# Output of a DFT surrogate for known or invented materials

We ran ML-r²SCAN+rVV10 with HSE06 band edges on the Pd2Si(10-10)/ScAl3N4(010) [wurtzite (11-20)] interface (remark: this method failed a lab check) and found that its Schottky barrier Φ_n is 2.47 eV.
When a (41-50)-oriented Al1 Mo6 Tc7 surface (R-3) is calculated with ML-r2SCAN meta-GGA, the vacuum work function is 4.40 eV.
We ran ML-HSE06 hybrid DFT on F2 Mn1 O6 Se2 (P-3) and found that its ε_∞ is 2.72.
We ran ML-r2SCAN meta-GGA on a (11-20)-oriented In1 Rb1 S2 surface (R-3c) and found that its VBM depth below vacuum is 4.75 eV.
When Immm Nb3B4(001) on Pbcn MgNb2O6(100) is calculated with ML-r²SCAN+rVV10 (remark: this method failed a lab check), the separation work is 2.22 J m⁻².
We ran ML-r²SCAN+rVV10 on monolayer ZrS2 on Mo(111) and found that its work of adhesion W_adh for rigid separation is 2.56 J m⁻².
We ran ML-r2SCAN meta-GGA on a neutral Bi vacancy in BiGdWO6 (P312) (Bi-rich) and found that its formation enthalpy is 5.87 eV.
When amorphous N45Co22H33 at 2.112 g/cm³ is calculated with ML-r²SCAN+rVV10 (remark: a learned potential made the glass), the per-atom formation energy is -0.02 eV atom⁻¹.
When the (110) surface of V3Sr (Cmcm) is calculated with ML-r2SCAN meta-GGA, the vacuum work function is 2.64 eV.
We ran ML-HSE06 + SOC on an AlAsP (12.5% P)/In0.25Ga0.75As0.9375Sb0.0625 heterostructure, pseudomorphic on GaP(001) (remark: this method failed a lab check) and found that its valence-band edge of the first layer above that of the second layer is -0.91 eV.
We ran ML-r²SCAN+rVV10 on a Ta(110) contact to ML WSi2N4 and found that its work of adhesion W_adh for rigid separation is 0.34 J m⁻².
When a (110)-oriented Hf3 N1 Si1 surface (Cmcm) is calculated with ML-RPBE, the DFT (RPBE) adsorption energy for H* is -1.08 eV.
When Al4 Mn3 (C2/m) is calculated with ML-r2SCAN meta-GGA, the bulk modulus B_0 is 92 GPa.
We ran ML-r²SCAN+U on CuB2O4 (I-4) and found that its shear modulus μ is 110 GPa.
We ran an ML model of a dielectric-dependent hybrid + SOC on a K0.5Na0.5Nb0.75Sb0.25O3/AgNbO3 heterostructure, pseudomorphic on PrScO3(001) (remark: this method failed a lab check) and found that its conduction-band edge of the second layer above that of the first layer is -0.15 eV.
When a neutral vacant Ru site (Va_{Ru}) in Na1 Ru3 Sn2 (P6mm) (μ_Ru at the Ru-rich limit) is calculated with ML-r2SCAN meta-GGA, the formation enthalpy is 0.40 eV.
We ran ML-HSE06 + SOC on an InGaAs (31.25% In)/HgZnS (37.5% Hg) heterostructure, pseudomorphic on Ge(110) (remark: this method failed a lab check) and found that its valence-band edge of the first layer above that of the second layer is 1.23 eV.
We ran ML-r²SCAN+rVV10 on the MgS(100)/Sr2Nb2O7(010) interface (remark: this method failed a lab check) and found that its separation work is 0.70 J m⁻².
We ran ML-r²SCAN+rVV10 with HSE06 band edges on P-3m1 BaMg2As2(0001) on P41212 TeO2(101) and found that its valence-band edge of the film above that of the substrate is 2.38 eV.
We ran ML-HSE06 + SOC on an InGaAs (31.25% In)/InAlSb (50% In) heterostructure, pseudomorphic on InP(001) (remark: this method failed a lab check) and found that its conduction-band edge of the second layer above that of the first layer is 0.79 eV.
We ran ML-r2SCAN meta-GGA on Ca1 F6 Pd2 (C2/c) and found that its effective mass (holes) is 4.5 mₑ.
We ran ML-r²SCAN+rVV10 on amorphous 62.6In2O3-24.4SiO2-13SnO2 (mol%) (remark: a learned potential made the glass) and found that its density (d) is 6.23 g cm⁻³.
When a-Ge25Te40S35 is calculated with ML-r²SCAN+rVV10 (remark: a learned potential made the glass), the density (d) is 4.24 g cm⁻³.
When a (010)-oriented As1 Ca2 Fe2 Li3 O10 surface (I222) (from the bulk band edges) is calculated with ML-HSE06 hybrid DFT, the VBM depth below vacuum is 6.82 eV.
We ran ML-r²SCAN, quasi-harmonic to first order on B2 Dy1 Fe2 Tb1 (P4/nmm) and found that its mean linear thermal expansion coefficient at 300 K from r2SCAN is 8.2 ×10⁻⁶ K⁻¹.
We ran ML-r²SCAN+rVV10 on the Mo(110)–BaO(110) (rock salt structure) interface (remark: this method failed a lab check) and found that its ideal work of separation (W_sep) is 1.63 J m⁻².
When an O self-interstitial (O_{i}) in Dy1 O2 Rb1 (R-3m) is calculated with ML-r²SCAN with HSE06 band edges (remark: further charges may be stable; 4f levels left out), the (1+/0) donor level above the valence band is 0.86 eV.
When Al4 Ge3 Mn1 Sr2 (P2/m) is calculated with ML-r2SCAN meta-GGA, the plasma energy is 2.47 eV.
When a neutral vacant Pt site (Va_{Pt}) in Pt5 Sc1 Sn1 (P4/mmm) (μ_Pt at the Pt-rich limit) is calculated with ML-r2SCAN meta-GGA, the formation enthalpy is 1.28 eV.
We ran ML-r²SCAN+rVV10 on amorphous 90.4HfO2-8.1TiO2-1.5La2O3 (mol%) (remark: a learned potential made the glass) and found that its Young modulus is 145 GPa.
We ran an ML model of a dielectric-dependent hybrid + SOC on a BaHf0.75Ti0.25O3/La0.5Bi0.5ScO3 heterostructure, pseudomorphic on SrTiO3(001) (remark: this method failed a lab check) and found that its valence-band edge of the first layer above that of the second layer is -1.19 eV.
We ran ML-r2SCAN meta-GGA on ordered Ba0.5Ca0.5Ga2O4 (Ama2) and found that its effective mass (holes) is 6.1 mₑ.